Estimated by a model fitted to DFT

When the In-F pair (In_Hf–F_i) in orthorhombic HfO2 in Pca21 is calculated with estimated HSE06 hybrid DFT (remark: shallow levels aren't counted), the transition level above valence band (-1/-2) is 1.48 eV.
When the Te-Cu pair (Te_O–Cu_i) in alpha-quartz O2Si is calculated with surrogate HSE06 hybrid DFT (remark: shallow levels aren't counted), the transition level above valence band (+3/+2) is 0.31 eV.
When Ca on Al's site next to S on O's site in α-Al2O3 in R-3c is calculated with estimated HSE06 hybrid DFT (remark: shallow levels aren't counted), the transition level above valence band (0/-1) is 2.56 eV.